Learned estimates of DFT results for materials that may not exist (not simulated directly):

At the ML-r²SCAN level, CoLa₂ (I4/mmm) shows a CIELAB lightness of 79.8.

At the ML-r²SCAN level, Bi2CO4 (Cmce) shows a reflectivity below the band gap of 0.163.

According to ML-HSE, ordered Ba₁.₅Ca₁.₅Li₃AlAs₄ (Fdd2) has a predicted lowest direct bandgap of 1.64 eV.

According to ML-r²SCAN, Sc₆N₅Al (Cmmm) has an Im ε_inter at ħω = 0.75 eV of 21.4.